Surrogate-model predictions

Within ML-predicted HSE06, a nearest-neighbor pair of F on the As site and a Cu atom occupying a Ga site in zinc-blende GaAs (F-43m) is found to have a binding energy for all-neutral constituents of 2.78 eV.